Learned estimates of DFT results for possibly hypothetical materials:

crystal & symmetry & case & method & remark & (+/0) defect level above the top of the valence band [eV] \\
\hline
zinc monoxide (ZnO) & F-43m & Fe-for-Zn substitution (Fe_Zn) & ML-HSE & further charges may be stable & 1.89 \\
ZrO2 & Pbca & Nb on Zr's site & ML-HSE & further charges may be stable & 3.79 \\
In2MgN4Si & I-42m & Mg-site vacancy (V_Mg) & ML-HSE & further charges may be stable & 0.97 \\
F2MgO3W & Cmcm & Cl-for-O substitution (Cl_O) & ML-r²SCAN with HSE06 band edges & further charges may be stable & 3.90 \\